Estimates, from a fitted model

For each compound: ML-estimated bandgap [electron-volts]; ML-estimated linear thermal expansion coefficient [ppm/°C]; ML-estimated volume modulus [GPa]
TiO1.6Se0.4 = 1.05 11.7 100
As$_{2}$O$_{2.4}$S$_{0.6}$ = 3.43 33.2 15
TlCdCl$_{2.94}$Br$_{0.06}$ = 4.00 25.7 23
Fe$_{2}$Te$_{2.99}$Ir$_{0.01}$O$_{8}$ = 2.62 12.2 42
Bi$_{3}$Se$_{2}$BrO$_{11}$ = 3.42 14.2 68
BaNa$_{2}$SnS$_{3.68}$O$_{0.32}$ = 3.06 19.6 32
MnSb$_{2}$MoO$_{7}$ = 2.29 9.6 48
BaH3N3O7 = 4.03 27.0 24
Bi$_{0.08}$Cr$_{0.92}$PbO$_{4}$ = 2.20 15.3 54
HgCuI0.25Br0.75O = 1.96 15.5 43
Sr$_{2.7}$Mg$_{0.3}$Ti$_{2}$O$_{5}$F$_{4}$ = 3.52 13.1 100
Sr$_{2}$SnWO$_{6}$ = 2.02 10.4 100
hexagonal SrTcH$_{9}$ [No. 194] = 3.60 24.4 25
Cu0.485Ag0.015GePb1.75S4 = 1.55 13.5 39
W0.8V0.2S2 [P63/mmc] = 1.50 8.1 63
tetragonal Na$_{2.95}$K$_{0.05}$PS$_{3}$Se [No. 114] = 3.28 33.0 25
K2CdSnS4 = 2.85 24.4 23
Ga$_{1.97}$Cu$_{0.03}$O$_{3}$ = 4.75 6.1 190
Fe(AsO$_{3}$)$_{3}$ = 2.88 6.8 64
Cu$_{2}$Zn$_{0.95}$Cd$_{0.05}$SnS$_{4}$ = 1.50 9.4 71
BeO2 = 6.61 11.5 160
RbIn(GeSe$_{3}$)$_{2}$ = 2.16 15.5 21
RbCrSe$_{2}$ = 1.40 15.0 50
SnTe0.97Cl0.03 [Fm-3m] = 0.26 19.3 38